Estimated by a model fitted to DFT

| Crystal | Symmetry | Case | Theory | Result |
|---|---|---|---|---|
| SiC | F-43m | Sn migration by the interstitial mechanism, 3C, charge +1 | surrogate DFT-r2SCAN | migration barrier 2.98 eV |
| Si | - | Bi_Si-Ag_Si pair | estimated DFT-HSE06 | binding energy (positive if they attract) (Ag_Si(0) + Bi_Si(+1) → Ag_Si–Bi_Si(+1)) 0.38 eV |
| theta-Al2O3 | - | Mo_Al-Ga_Al pair | ML-predicted DFT-HSE06 | binding energy (positive if they attract) (Ga_Al(0) + Mo_Al(+3) → Ga_Al–Mo_Al(+3)) -0.13 eV |
| LaAlO3 | R-3c | Pd migration by the interstitial mechanism, rhombohedral, charge +2 | ML-DFT-r2SCAN | migration barrier 2.34 eV |